Predictions of a model fitted to DFT for real and hypothetical materials.

The (10-11) facet of elemental silver (space group #166) was studied in ML-r²SCAN+rVV10, where its WF equals 4.4 eV. The (012) facet of Hg2Si (space group #70) was studied in ML-r2SCAN meta-GGA, where its WF equals 4.3 eV.